Machine-learning estimates, not calculations

| Formula | Method | Remark | Result |
|---|---|---|---|
| P42/mnm CoGa3(111) on P-421m BaSe3(100) | ML-r²SCAN+rVV10 | this method failed a lab check: work of separation | work per unit area to separate the interface into two free surfaces 1.3 J/m² |
| P63/mmc Cr2AlC(0001) on P63/mmc Tm(0001) | ML-r²SCAN+rVV10 | - | work per unit area to separate the interface into two free surfaces 3.9 J/m² |
| AuZn(100) deposited on Mo$_{2}$N(001) | ML-r²SCAN+rVV10 | - | work per unit area to separate the interface into two free surfaces 3.4 J/m² |
| Ta$_{3}$AlC$_{2}$(0001) deposited on La$_{2}$O$_{2}$Te(103) | ML-r²SCAN+rVV10 | this method failed a lab check: work of separation | work per unit area to separate the interface into two free surfaces 1.7 J/m² |
| Pnma PdGe(101) on F-43m AgI(110) | ML-r²SCAN+rVV10 | this method failed a lab check: work of separation | work per unit area to separate the interface into two free surfaces 0.9 J/m² |
| Pa-3 CuS2(100) on Fm-3m LiF(100) | ML-r²SCAN+rVV10 | this method failed a lab check: work of separation | work per unit area to separate the interface into two free surfaces 0.3 J/m² |
| Pm-3n Mo3Ga(100) on Fm-3m Ir(110) | ML-r²SCAN+rVV10 | - | work per unit area to separate the interface into two free surfaces 5.8 J/m² |
| In(001) deposited on K$_{2}$Se$_{3}$(010) | ML-r²SCAN+rVV10 | this method failed a lab check: work of separation | work per unit area to separate the interface into two free surfaces 1.2 J/m² |
| Zr(0001) on C-ended Ti3AlC(001) (antiperovskite structure) | ML-r²SCAN+rVV10 | this method has passed no lab check, and failed one on pairs that react | reversible work per unit area to separate the interface into two free surfaces 3.8 J/m² |
| P4/nmm NdOCl(001) on P42/mnm GeO2(100) | ML-r²SCAN+rVV10 | - | work per unit area to separate the interface into two free surfaces 0.4 J/m² |
| Ni$_{2}$Si(101) deposited on Zr$_{5}$Al$_{3}$C(10$\bar{1}$0) | ML-r²SCAN+rVV10 | - | work per unit area to separate the interface into two free surfaces 3.8 J/m² |
| Fm-3m Au(110) on Pmmn Cu3Sn(100) | ML-r²SCAN+rVV10 | - | work per unit area to separate the interface into two free surfaces 2.4 J/m² |
| TaB$_{2}$(0001) deposited on RuO$_{2}$(101) | ML-r²SCAN+rVV10 | - | work per unit area to separate the interface into two free surfaces 5.1 J/m² |
| Ru$_{4}$Si$_{3}$(001) deposited on MnPt(001) | ML-r²SCAN+rVV10 | - | work per unit area to separate the interface into two free surfaces 3.9 J/m² |
| BaPd(010) deposited on Sr$_{2}$Nb$_{5}$O$_{9}$(001) | ML-r²SCAN+rVV10 | - | work per unit area to separate the interface into two free surfaces 0.9 J/m² |
| Pt$_{3}$Te$_{4}$(0001) deposited on TlBiS$_{2}$(0001) | ML-r²SCAN+rVV10 | this method failed a lab check: work of separation | work per unit area to separate the interface into two free surfaces 0.3 J/m² |
| GeSe(001) deposited on HoNiSb(110) | ML-r²SCAN+rVV10 | - | work per unit area to separate the interface into two free surfaces 1.2 J/m² |
| ZnIn$_{2}$Se$_{4}$(100) deposited on CdGeAs$_{2}$(100) | ML-r²SCAN+rVV10 | - | work per unit area to separate the interface into two free surfaces 0.8 J/m² |
| Cr$_{3}$C$_{2}$(001) deposited on WO$_{3}$(001) | ML-r²SCAN+rVV10 | this method failed a lab check: work of separation | work per unit area to separate the interface into two free surfaces 1.8 J/m² |
| Ac(111) deposited on CuInSe$_{2}$(101) | ML-r²SCAN+rVV10 | this method failed a lab check: work of separation | work per unit area to separate the interface into two free surfaces 1.9 J/m² |
| V$_{8}$N(100) deposited on InGaAs$_{2}$(112) [zincblende (110)] | ML-r²SCAN+rVV10 | this method failed a lab check: work of separation | work per unit area to separate the interface into two free surfaces 3.2 J/m² |
| Ru(0001) in contact with ZrO$_{2}$(001) (baddeleyite structure) | ML-r²SCAN+rVV10 | this method failed a lab check: a work of adhesion's change between two substrates | reversible work per unit area to separate the interface into two free surfaces 1.7 J/m² |
| NiSb$_{2}$(101) deposited on LaRh(001) | ML-r²SCAN+rVV10 | - | work per unit area to separate the interface into two free surfaces 2.1 J/m² |
| CuAl$_{2}$(101) deposited on Sr$_{2}$Sn(001) | ML-r²SCAN+rVV10 | this method failed a lab check: work of separation | work per unit area to separate the interface into two free surfaces 1.6 J/m² |